Calculated results with some random noise added

{"formula": "C", "case": "Ru_i, q = 0, diamond-cubic, unpaired electrons: 2", "xc": "approximate r2SCAN", "remark": "If the spin changes on the way, to 0 unpaired electrons, the barrier in r2SCAN could be as low as 4.01 eV; If the spin changes on the way, to 0 unpaired electrons, the barrier in HSE06 could be as low as 3.85 eV", "rate-limiting migration barrier (in all three dimensions) [eV]": 4.2}
{"formula": "4H-SiC", "case": "extra C atom between lattice sites and Al on the Si sublattice side by side", "xc": "approximate HSE06", "binding energy at E_F = the conduction band's bottom [eV]": -0.44}
{"formula": "monoclinic HfO2", "sg": "P21/c", "case": "interstitial H next to interstitial N", "xc": "approximate HSE06", "remark": "H_i–N_i can rearrange into a lower defect", "+3/+2 charge-state transition energy above the VBM [eV]": 1.93}
{"formula": "α-Al2O3", "case": "C_O-H_i pair", "xc": "approximate HSE06", "ε(+3/+1) − E_V [eV]": 2.23}
{"formula": "cubic GaAs", "case": "As on Ga's site next to Be on Ga's site", "xc": "approximate HSE06", "binding energy at E_F = the valence band's top [eV]": 0.53}
{"formula": "α-quartz SiO2", "sg": "P3221", "case": "magnesium atom occupying a silicon site paired with phosphorus on the silicon site", "xc": "approximate HSE06", "binding energy (attraction positive) for Mg_Si(-2) + P_Si(+1) → Mg_Si–P_Si(-1) [eV]": 3.09}
{"formula": "wurtzite AlN", "sg": "P63mc", "case": "1NN complex of Y on the Al sublattice with an empty N lattice site", "xc": "approximate HSE06", "association energy for Y_Al(0) + v_N(-1) → Y_Al–v_N(-1) [eV]": 1.83}
{"formula": "HfZrO4", "sg": "Pc", "case": "N on O's site next to Ta on Hf's site, an ordered alloy", "xc": "approximate HSE06", "energy gain upon N_O(-1) + Ta_Hf(0) → N_O–Ta_Hf(-1) [eV]": -0.01}
{"formula": "wurtzite GaN", "case": "nearest-neighbour configuration of Be occupying one Ga site and the V_Ga defect", "xc": "approximate HSE06", "remark": "Be_Ga–v_Ga can rearrange into a lower defect", "transition level above valence band (-1/-2) [eV]": 1.55}
{"formula": "beta-Ga2O3", "sg": "C2/m", "case": "complex of carbon on the oxygen site and magnesium replacing a gallium atom", "xc": "approximate HSE06", "remark": "the host may rearrange around C_O–Mg_Ga(+3)", "CBM-referenced depth of ε(+3/+2) [eV]": 1.08}
{"formula": "cubic BN", "case": "1NN complex of Mg on the B sublattice with the Mg-on-B substitution", "xc": "approximate HSE06", "charge-conserving binding energy for Mg_B(-1) + Mg_B(0) → Mg_B–Mg_B(-1) [eV]": 0.62}
{"formula": "diamond cubic Si", "sg": "Fd-3m", "case": "Ge replacing a Si atom paired with an extra, interstitial Co atom", "xc": "approximate HSE06", "remark": "at or just beyond a band edge in HSE06", "transition level above valence band (+1/0) [eV]": 0.75}